Calculated results with some random noise added

approximate HSE06 gives a Sc atom occupying a Zr site beside a La_Zr substitution in monoclinic ZrO2 in P21/c (remark: the host may rearrange around La_Zr–Sc_Zr(0)) a defect-pair binding energy for La_Zr(0) + Sc_Zr(0) → La_Zr–Sc_Zr(0) of 1.28 eV.
approximate r2SCAN gives Pd interstitial [0] in Si (diamond-cubic) a migration barrier (in all three dimensions) of 0.13 eV.
approximate r2SCAN predicts that mobile interstitial Mn, q = +2 in HfO2 in P21/c (monoclinic, unpaired electrons: 3) (remark: If the spin changes on the way, to 5 unpaired electrons, the barrier in r2SCAN could be as low as 2.97 eV; If the spin changes on the way, to 5 unpaired electrons, the barrier in HSE06 could be as low as 2.69 eV) has a migration barrier (along [1 0 1]) of 3.27 eV.
approximate HSE06 predicts that C on Si's site next to P on Si's site in 3C-SiC in F-43m has a binding energy (positive if they attract) (Fermi level at the valence band's top) of -0.31 eV.
approximate HSE06 predicts that F occupying one O site adjacent to one O atom in an interstitial position in HfZrO4 in Pc (an ordered alloy) (remark: F_O–O_i(-1) has rearranged away from the named sites) has a defect-pair binding energy for F_O(+1) + O_i(-2) → F_O–O_i(-1) of 0.86 eV.
approximate HSE06 predicts that F substituting for O paired with Hf on the Al site in corundum (Al2O3) has a transition level above valence band (+2/+1) of 6.11 eV.
approximate HSE06 gives a vacancy of Ga next to interstitial H in zinc-blende GaAs (remark: v_Ga–H_i can rearrange into a lower defect; v_Ga can rearrange into a lower defect) a defect-pair binding energy for v_Ga(-2) + H_i(+1) → v_Ga–H_i(-1) of 1.92 eV.
approximate HSE06 gives a nearest-neighbor pair of the In vacancy and Ga substituting for In in bixbyite In2O3 (remark: the host may rearrange around Ga_In–v_In(+1)) a ε(+1/0) above the valence band maximum of 1.23 eV.
approximate HSE06 gives the Ca_Al-S_N complex in wurtzite AlN a transition level for +2/+1 relative to the VBM of 0.03 eV.
approximate HSE06 gives a nearest-neighbor pair of a H atom at an interstitial site and a vacant N site in β-Si3N4 (remark: the host may rearrange around v_N–H_i(0)) a transition level above valence band (+2/0) of 1.18 eV.
approximate HSE06 predicts that a nearest-neighbor pair of Li at a Ga site and Li substituting for Ga in monoclinic Ga2O3 has an energy gain upon Li_Ga(0) + Li_Ga(0) → Li_Ga–Li_Ga(0) of 1.87 eV.
approximate r2SCAN predicts that In interstitial, q = +1 in cubic BN has a migration barrier (in all three dimensions) of 6.32 eV.
approximate HSE06 predicts that the Sn_B–V_B complex in charge state -2 in zinc-blende BAs (remark: The r2SCAN search in 216 sites also met a path whose top is at only about 3.6 eV) has a migration barrier (in all three dimensions) of 3.7 eV.
approximate HSE06 predicts that the Zn_Ga-Be_i pair in wurtzite GaN in P63mc has a Fermi-level-dependent binding energy at mid-gap of 1.39 eV.
approximate HSE06 gives a single O interstitial and the O interstitial side by side in quartz (SiO2) in P3221 a charge-neutral pair binding energy of 2.23 eV.
approximate HSE06 gives a F atom occupying an O site next to F on the O site in bixbyite Sc2O3 a transition level below conduction band (+2/0) of 0.41 eV.
approximate HSE06 gives the nearest-neighbour pair of the Hf-on-Y substitution and substitutional Hf on the Y site in cubic Y2O3 in Ia-3 (remark: at or just beyond a band edge in HSE06) an energy of the -1/-2 transition above the valence band top of 5.52 eV.
approximate HSE06 predicts that the Y_La-O_i pair in A-La2O3 has a charge transition level (0/-2) below the conduction band minimum of 2.67 eV.